Estimates, from a fitted model

# ML-estimated forbidden gap [eV]; ML-estimated isotropic shear modulus [GPa]; ML-estimated elastic modulus E [gigapascals]; ML-estimated θ_D [K]; ML-estimated highest optical phonon frequency [cm-1]
GaAgSi1.5Ge1.5Se8 2.3, 18, 45.9, 210, 460
lanthanum ytterbium telluride La0.2Yb0.8Te (Fm-3m) 1.2, 26, 65, 184, 138
thallium cobalt selenide TlCoSe 0.36, 18, 46.0, 159, 246
Bi0.7La0.3TeBr 0.72, 12, 31.1, 148, 164
GaGeAsTe 0.79, 22, 55, 225, 284
In1.94Al0.06HgSe4 (I-4) 1.4, 16, 42.0, 171, 275
Ca0.46SSn0.54 1.6, 27, 67, 278, 280
gadolinium scandium sulfide Gd0.8Sc3.2S6 1.7, 40, 99, 363, 376
manganese nickel oxide Mn0.08Ni0.92O 3.7, 90, 224, 588, 489
iron selenide Fe2Se3 0.76, 18, 46.9, 214, 276
Ag0.9Rb0.1AsSe2 1.5, 15, 39.0, 181, 239
K2Gd4Cu4S9 1.9, 31, 77, 270, 312
rubidium cesium lead iodide Rb0.7Cs0.3PbI3 2.0, 6.6, 16.8, 103, 122
Ce2In6Pt3Se7N8 1.0, 38, 98, 261, 638
BaAg2SiSe3Te 1.7, 15, 39.3, 169, 413
tin mercury oxide Sn0.96Hg0.04O2 3.7, 90, 247, 522, 787
RbHgAsS3 2.3, 10, 27.1, 156, 399
Na2CrS4 1.6, 9, 23.9, 242, 496
calcium tantalum niobium oxide CaTa2.39Nb1.61O11 3.9, 55, 153, 411, 926
Br3CdNa 4.1, 9, 23.3, 154, 201
TeFe2O4 2.6, 34, 88, 345, 763
Mg4Zn2B3Sb7 1.0, 28, 72, 255, 576
sodium indium mercury sulfide NaIn5HgS9 2.1, 21, 55, 222, 350
Rb0.95Cu0.05MnSb 0.8, 14, 33.3, 179, 221